Approximate values from a learned model for known or invented materials (not first-principles results)

At the ML-r2SCAN+rVV10 level, Hf(0001) on WB(110) (α-MoB structure) (remark: this method failed a lab check) shows a work of separation of 4.56 J/m2.

According to ML-r2SCAN+rVV10, Al-terminated aluminium diboride-structured AlB2(0001) with a Ni(111) overlayer (remark: this method failed a lab check) has a work of separation of 4.10 J/m2.

According to ML-r2SCAN+rVV10, zircon-structured YVO4(110) with a Ce(111) overlayer (remark: this method failed a lab check) has a work of separation of 1.84 J/m2.

At the ML-r2SCAN+rVV10 level, Sb(0001) on BaSO4(001) (baryte structure) (remark: this method failed a lab check) shows a work of separation of 0.21 J/m2.

According to ML-r2SCAN+rVV10, valentinite-structured Sb2O3(100) with a Sb(0001) overlayer (remark: this method failed a lab check) has a work of separation of 0.19 J/m2.

According to ML-r2SCAN+rVV10, matlockite-structured LaOCl(001) with a CuPd(110) overlayer (remark: this method failed a lab check) has a work of separation of 0.64 J/m2.

At the ML-r2SCAN+rVV10 level, zircon-structured HfSiO4(100) with an Ir(001) overlayer (remark: this method failed a lab check) shows a work of separation of 1.31 J/m2.

At the ML-r2SCAN+rVV10 level, rock salt-structured BaO(001) with a Hf(0001) overlayer (remark: this method failed a lab check) shows a work of separation of 1.40 J/m2.